Surrogate-model predictions

* monoclinic HfO$_{2}$ (space group No. 14), oxygen self-interstitial next to barium incorporated on the hafnium sublattice ($\mathrm{O_{i}}$–$\mathrm{Ba_{Hf}}$): ML-estimated HSE (remark: shallow levels aren't counted) charge-state transition level (0/2-) referenced to the VBM 1.88 eV
* α-quartz SiO2 (space group P3221), interstitial Cu next to interstitial F: ML-HSE association energy for $\mathrm{Cu_{i}}$ (q = +1) + $\mathrm{F_{i}}$ (q = 0) ⇌ ($\mathrm{Cu_{i}}$-$\mathrm{F_{i}}$) (q = +1) (positive if bound) 1.93 eV
* corundum (Al$_{2}$O$_{3}$), titanium incorporated on the aluminum sublattice next to lutetium incorporated on the aluminum sublattice ($\mathrm{Ti_{Al}}$–$\mathrm{Lu_{Al}}$): ML-estimated HSE (remark: shallow levels aren't counted) charge-state transition level (-/2-) referenced to the VBM 8.11 eV
* Ge, interstitial iron next to a substitutional carbon impurity ($\mathrm{Fe_{i}}$–$\mathrm{C_{Ge}}$): estimated HSE (remark: shallow levels aren't counted) charge-state transition level (+/0) referenced to the VBM 0.47 eV
* beta-Ga2O3 (space group C2/m), Cu on Ga's site next to Li on Ga's site: ML-HSE association energy for $\mathrm{Cu_{Ga}}$ (q = 0) + $\mathrm{Li_{Ga}}$ (q = +1) ⇌ ($\mathrm{Cu_{Ga}}$-$\mathrm{Li_{Ga}}$) (q = +1) (positive if bound) 0.95 eV
* InP, sulfur incorporated on the phosphorus sublattice next to manganese incorporated on the indium sublattice ($\mathrm{S_{P}}$–$\mathrm{Mn_{In}}$): ML-predicted HSE association energy for $\mathrm{Mn_{In}}$ (q = 0) + $\mathrm{S_{P}}$ (q = +1) ⇌ ($\mathrm{Mn_{In}}$-$\mathrm{S_{P}}$) (q = +1) (positive if bound) 0.27 eV
* 4H-SiC, germanium incorporated on the carbon sublattice next to beryllium incorporated on the silicon sublattice ($\mathrm{Ge_{C}}$–$\mathrm{Be_{Si}}$): ML-HSE (remark: shallow levels aren't counted) charge-state transition level (-/2-) referenced to the VBM 2.05 eV
* GaN, interstitial carbon next to sulfur incorporated on the nitrogen sublattice ($\mathrm{C_{i}}$–$\mathrm{S_{N}}$): ML-estimated HSE (remark: shallow levels aren't counted) charge-state transition level (3+/2+) referenced to the VBM 0.67 eV
* wurtzite BeO (space group No. 186), diffusion of the $\mathrm{P_{O}}$-$\mathrm{V_{O}}$ complex, -1 charge state: ML-estimated r²SCAN migration barrier 5.41 eV
* baddeleyite (ZrO$_{2}$), magnesium incorporated on the zirconium sublattice next to barium incorporated on the zirconium sublattice ($\mathrm{Mg_{Zr}}$–$\mathrm{Ba_{Zr}}$): ML-estimated HSE association energy for Fermi energy at the conduction band edge (positive if bound) -0.26 eV
* AlN, titanium incorporated on the aluminum sublattice next to arsenic incorporated on the nitrogen sublattice ($\mathrm{Ti_{Al}}$–$\mathrm{As_{N}}$): ML-HSE (remark: shallow levels aren't counted) charge-state transition level (3+/2+) referenced to the VBM 0.22 eV
* tetragonal SrTiO$_{3}$ (space group No. 140), fluorine incorporated on the oxygen sublattice next to arsenic incorporated on the strontium sublattice ($\mathrm{F_{O}}$–$\mathrm{As_{Sr}}$): surrogate HSE (remark: shallow levels aren't counted) charge-state transition level (4+/2+) referenced to the VBM 1.37 eV
* ZnO, oxygen self-interstitial next to tin incorporated on the zinc sublattice ($\mathrm{O_{i}}$–$\mathrm{Sn_{Zn}}$): ML-estimated HSE association energy for neutral pair from neutral constituents (positive if bound) 0.7 eV
* diamond cubic Si (space group Fd-3m), interstitial Cu next to interstitial N: estimated HSE association energy for $\mathrm{Cu_{i}}$ (q = +1) + $\mathrm{N_{i}}$ (q = 0) ⇌ ($\mathrm{Cu_{i}}$-$\mathrm{N_{i}}$) (q = +1) (positive if bound) 0.76 eV
* InGaZnO$_{4}$ (space group No. 10), oxygen self-interstitial next to beryllium incorporated on the zinc sublattice ($\mathrm{O_{i}}$–$\mathrm{Be_{Zn}}$), an ordered alloy: ML-estimated HSE (remark: shallow levels aren't counted) charge-state transition level (2+/+) referenced to the VBM 0.26 eV
* zinc-blende SiGe (space group F-43m), B on Ge's site next to Ca on Si's site, an ordered alloy: ML-HSE (remark: shallow levels aren't counted) charge-state transition level (0/-) referenced to the VBM 0.19 eV
* h-BN, nickel incorporated on the boron sublattice next to iron incorporated on the boron sublattice ($\mathrm{Ni_{B}}$–$\mathrm{Fe_{B}}$): ML-predicted HSE association energy for $\mathrm{Fe_{B}}$ (q = -1) + $\mathrm{Ni_{B}}$ (q = -1) ⇌ ($\mathrm{Fe_{B}}$-$\mathrm{Ni_{B}}$) (q = -2) (positive if bound) 0.03 eV
* argutite (GeO$_{2}$), gallium incorporated on the germanium sublattice next to barium incorporated on the germanium sublattice ($\mathrm{Ga_{Ge}}$–$\mathrm{Ba_{Ge}}$): ML-predicted HSE association energy for $\mathrm{Ba_{Ge}}$ (q = -1) + $\mathrm{Ga_{Ge}}$ (q = -1) ⇌ ($\mathrm{Ba_{Ge}}$-$\mathrm{Ga_{Ge}}$) (q = -2) (positive if bound) 0.01 eV
* GaAs, interstitial chlorine next to magnesium incorporated on the gallium sublattice ($\mathrm{Cl_{i}}$–$\mathrm{Mg_{Ga}}$): surrogate HSE association energy for Fermi energy at mid-gap (positive if bound) 0.77 eV
* fluorite-type CaF$_{2}$ (space group No. 225), diffusion of the $\mathrm{Sb_{Ca}}$-$\mathrm{V_{Ca}}$ complex, -1 charge state: ML-r²SCAN migration barrier 2.13 eV
* bixbyite In2O3 (space group Ia-3), As on In's site next to W on In's site: estimated HSE association energy for Fermi energy at the conduction band edge (positive if bound) 0.66 eV
* anatase (TiO$_{2}$), interstitial iron next to silicon incorporated on the titanium sublattice ($\mathrm{Fe_{i}}$–$\mathrm{Si_{Ti}}$): ML-HSE (remark: shallow levels aren't counted) charge-state transition level (4+/3+) referenced to the VBM 0.53 eV
* GaP, interstitial nitrogen next to yttrium incorporated on the gallium sublattice ($\mathrm{N_{i}}$–$\mathrm{Y_{Ga}}$): ML-estimated HSE (remark: shallow levels aren't counted) charge-state transition level (0/-) referenced to the VBM 0.99 eV
* Cu2O (space group Pn-3m), Ta on Cu's site next to Y on Cu's site: ML-HSE association energy for $\mathrm{Ta_{Cu}}$ (q = +2) + $\mathrm{Y_{Cu}}$ (q = +2) ⇌ ($\mathrm{Ta_{Cu}}$-$\mathrm{Y_{Cu}}$) (q = +4) (positive if bound) -1.73 eV